* CrNi2Se3 (P21/m): ML-r2SCAN+rVV10 (remark: without LO-TO splitting) highest Γ-point phonon frequency 315 cm⁻¹
* In0.125Al0.5Ga0.375As/In0.4375Ga0.5625P on GaAs(110): ML-HSE06 + spin-orbit coupling (remark: this method failed a lab check) electron barrier from In0.125Al0.5Ga0.375As into In0.4375Ga0.5625P -0.10 eV
* non-crystalline Sb0.34Te0.21Se0.45: ML-r2SCAN+rVV10 (remark: a learned potential made the glass) formation energy E_f -0.11 eV/atom
* SnSi23Se48 (C2): ML-r2SCAN+rVV10 isotropic average of the lattice thermal conductivity tensor at 300 K without isotopic disorder (phonon Boltzmann equation, r2SCAN meta-GGA) 1.24 W/mK